These calculated values have been blurred a little, so none is exact.

The entry for Al replacing Zn neighboring H in an interstitial position in Ga1 In1 O4 Zn1 (P2/m, ordered alloy) records the approximate DFT-HSE06 binding energy E_b (energy released on pairing) for neutral pair from neutral constituents as about -0.1 eV.
In the approximate LDA (VASP, on a learned potential's structure) description of a Σ9(114) molybdenum bicrystal with a substitutional oxygen impurity at the small-volume boundary site, the mean segregation energy ΔE_seg per point defect is -1.79 eV.
The approximate DFT-HSE06 data give the binding energy E_b (energy released on pairing) for neutral pair from neutral constituents for Al replacing Zr neighboring Ga replacing Hf in Hf1 O4 Zr1 (Pc, ordered alloy) (remark: the host may rearrange around Al_Zr–Ga_Hf(0)) as about 1.07 eV.
The approximate r2SCAN+rVV10 data give the work of separation W_sep for cubic MgPd(100)/cubic TaN(100) as 2.7 J m⁻².
